Machine-learning estimates, not calculations

surrogate DFT-HSE06 predicts that the Co-I pair (Coᵢ–I_O) in ferroelectric orthorhombic HfO₂ has an Eb (energy released on pairing) for neutral defects of 0.96 eV.

ML-estimated DFT-HSE06 predicts that interstitial As diffusion in SiC (space group F4̄3m, No. 216) (3C, q = +3) has a migration barrier of 3.6 eV.

ML-DFT-HSE06 predicts that the N-In pair (Nᵢ–In_Al) in α-Al₂O₃ (space group R3̄c, No. 167) has an Eb (energy released on pairing) for In_Al× + Nᵢ′ ⇌ (In_Al-Nᵢ)′ of 0.17 eV.